formula; symmetry; theory; electronic permittivity by r2SCAN
CdMn4S5; I4/m; ML-DFT (r2SCAN); 7.8